Machine-learning estimates, not calculations

{"compound": "monoclinic HfO2", "system": "Fe on Hf's site next to interstitial Cu", "method": "ML-estimated HSE06", "remark": "shallow levels aren't counted", "position of the +1/0 level above the VBM [eV]": 2.58}
{"compound": "wurtzite AlN", "system": "complex of an As_N substitution and Ti at an Al site", "method": "surrogate HSE06", "remark": "shallow levels aren't counted", "ε(0/-1) − E_V [eV]": 4.76}
{"compound": "β-Ga2O3", "space_group": "C2/m", "system": "P_Ga substitution paired with a C atom at an interstitial site", "method": "estimated HSE06", "remark": "shallow levels aren't counted", "thermodynamic charge transition level (+3/+2) from the valence band [eV]": 2.2}
{"compound": "rock-salt MgO", "system": "vanadium in an interstitial position neighboring lithium in an interstitial position", "method": "estimated HSE06 hybrid DFT", "remark": "shallow levels aren't counted", "trap level E_t − E_v (3+/2+) [eV]": 3.54}